ML estimates for known or invented materials (not first-principles results).

Ta₂Pt₃Se₈ (Pbam), W atom occupying a Ta lattice site (W_Ta), at the defect's most favorable μ limit by ML-r2SCAN with HSE06 band edges (remark: further charges may be stable) -> ΔHf (EF = E_VBM + Eg/2) 0.47 eV
non-crystalline 57TeO₂–43MgO (mol%) by ML-HSE06 (remark: a learned potential made the glass) -> estimated band gap including tail states 3.71 eV